ML estimates for materials that may not exist.

When Fe9(TeH)27·5H2O (P1) is calculated with ML-r²SCAN+U, the predicted band gap is 0.4 eV. When a Sr0.5Ca0.5Zr0.75Sn0.25O3/LaAl0.25Sc0.75O3 heterostructure on BaSn0.5Ti0.5O3(001) is calculated with an ML model of a dielectric-dependent hybrid+SOC (remark: this method failed a lab check), the electron barrier from the first layer into the second is 0.5 eV. We ran ML-DFT-r2SCAN on the (10-11) surface of Mg17ErBa (R3m) and found that its adsorption energy of O by r2SCAN is -2.6 eV. We ran ML-HSE06+SOC on a Zn0.875Cd0.125Se/In0.75Al0.25As0.75Sb0.25 heterostructure on In0.375Al0.625As(001) (remark: this method failed a lab check) and found that its hole barrier from the first layer into the second is -1.2 eV. We ran ML-DFT-r2SCAN on the (110) surface of YPtZn (Pnma) and found that its surface energy is 1.3 J/m². We ran ML-r²SCAN with HSE06's shift on amorphous Si85Ca15 oxynitride with 32% N (remark: a learned potential made the glass; this method failed a lab check) and found that its predicted Tauc gap is 5.5 eV. We ran ML-r²SCAN+rVV10 on Zn2MgTe2S (Imm2) and found that its bulk modulus is 54 GPa. When LiAg4S4 (I41/a) is calculated with ML-DFT-r2SCAN, the bulk modulus is 57 GPa.